# Values estimated by a neural network for known or invented materials

When NaAcCd2H8 (P-3, No. 147) is calculated with ML-r²SCAN, the mh* is 1.05 m₀.
When La6Pr5Mg2Tl3Ga4 (Pmmm, No. 47) is calculated with ML-r²SCAN, the intraband plasma frequency is 1.79 eV.
When GeSiS3 (P1, No. 1) is calculated with ML-r2SCAN+rVV10, the predicted bandgap is 2.09 eV.
We ran ML-r2SCAN with hybrid band edges on the amorphous Zr0.9Ba0.1O1.9/single-layer molybdenum disulfide insulator-semiconductor interface (remark: a learned potential made the glass; this method failed a lab check) and found that its electron tunneling barrier is 2.40 eV.
We ran ML-r2SCAN+rVV10 on the (110) NiCe2N3 surface (Immm, No. 71) and found that its E_vac − EF is 3.37 eV.
When I4/mcm Nb5Si3(100) on Fm-3m KCl(100) is calculated with ML-r2SCAN+rVV10 with HSE06 band edges (remark: this method failed a lab check), the electron injection barrier is 1.23 eV.
We ran ML-r2SCAN+rVV10 on F2S5 (Fdd2) and found that its mh* is 2.89 m₀.
When monoclinic alumina(100)/potassium bromide (100) is calculated with ML-r2SCAN+rVV10 (remark: this method failed a lab check), the W_sep is 0.28 J/m².